Surrogate-model predictions

{"compound": "L12 TmIn3 (110)/tetragonal Pt2Si (112) stack", "method": "ML-estimated r²SCAN+rVV10", "work of separation [J/m^2]": 2.78}
{"compound": "I41/a SrMoO4(001) on Fm-3m K2O(111)", "method": "ML-estimated r²SCAN+rVV10", "work of separation [J/m^2]": 0.28}
{"compound": "Pm-3m HoRh(110) on P63/mcm Hf5Al3N(10-10)", "method": "ML-estimated r²SCAN+rVV10", "work of separation [J/m^2]": 3.24}
{"compound": "orthorhombic NiGe (101)/MAX-phase V2GaC (10-10) stack", "method": "ML-estimated r²SCAN+rVV10", "work of separation [J/m^2]": 2.16}
{"compound": "orthorhombic Ca3GeO (121)/cubic Rb2PtCl6 (110) stack", "method": "ML-estimated r²SCAN+rVV10", "work of separation [J/m^2]": 1.46}
{"compound": "cubic YZn (100)/β-TeO3 (01-12) stack", "method": "ML-estimated r²SCAN+rVV10", "remark": "this method failed a lab check: work of separation", "work of separation [J/m^2]": 9.28}
{"compound": "hexagonal Tc (10-10)/tetragonal Cr5B3 (001) stack", "method": "ML-estimated r²SCAN+rVV10", "work of separation [J/m^2]": 5.92}
{"compound": "fcc Cu (111)/monoclinic Cu2SiS3 (010) stack", "method": "ML-estimated r²SCAN+rVV10", "remark": "this method failed a lab check: work of separation", "work of separation [J/m^2]": 1.42}
{"compound": "tetragonal Nb5Si3 (110)/tetragonal Nb3Si2 (100) stack", "method": "ML-estimated r²SCAN+rVV10", "work of separation [J/m^2]": 4.03}
{"compound": "tetragonal Pd4Se (001)/B2 HoHg (110) stack", "method": "ML-estimated r²SCAN+rVV10", "work of separation [J/m^2]": 3.54}
{"compound": "hexagonal close-packed Os (0001)/cubic Na2Se (110) stack", "method": "ML-estimated r²SCAN+rVV10", "remark": "this method failed a lab check: work of separation", "work of separation [J/m^2]": 1.18}
{"compound": "Rh (001)/SnO2 (100)", "method": "ML-estimated r²SCAN+rVV10", "remark": "this method failed a lab check: a work of adhesion's change between two substrates", "work of separation [J/m^2]": 2.1}